The neutral Pd vacancy in La2Pd2Al (C2/c) (Pd-rich limit) was studied in ML-r2SCAN, where its defect formation energy equals 2.2 eV. Within ML-r2SCAN, Na2SnNb3O9 (P3c1) is found to have a phonon-limited resistivity at 300 K of 36 μΩ cm. The (120) surface of Y2PtSe4 (Pbam) was studied in ML-r²SCAN+rVV10, where its ionization energy equals 5.1 eV. Within ML-r²SCAN+D3, glassy Sb–Te–Se–S (13 at.% Sb, 51 at.% Te, 13 at.% Se and 23 at.% S) (remark: a learned potential made the glass) is found to have an estimated gap without tail states of 1.0 eV. Within ML-r²SCAN+rVV10 with HSE06 band edges, the RbTbS2(0001) [R-3m]/Ge(111) [Fd-3m] heterojunction (remark: 4f levels left out) is found to have a valence offset (film less substrate) of -0.4 eV. Within ML-r²SCAN+rVV10, the (311) surface of Li2ZrS3 (C2/c) is found to have a surface energy of 0.6 J/m2. Within ML-HSE06, the (010) surface of C5H6ClCrNO3 (Cc) (from the bulk band edges) is found to have an ionization energy of 7.2 eV. C10H18CuHf2O8 (P3) was studied in ML-HSE06, where its estimated band gap equals 3.9 eV.